Ta12Te29Se50S9 glass (at.%) | ML-r²SCAN with HSE06's shift (remark: a learned potential made the glass; this method failed a lab check) | estimated Tauc band gap 0.99 eV
amorphous Se66La34 oxide | ML-r²SCAN with HSE06's shift (remark: a learned potential made the glass; this method failed a lab check) | estimated Tauc band gap 4.81 eV
amorphous Zr61Mg29La10 oxide | ML-r²SCAN with HSE06's shift (remark: a learned potential made the glass; this method failed a lab check) | estimated Tauc band gap 5.30 eV
Ge7Si24Sb9Se60 glass (at.%) | ML-r²SCAN with HSE06's shift (remark: a learned potential made the glass; this method failed a lab check) | estimated Tauc band gap 1.81 eV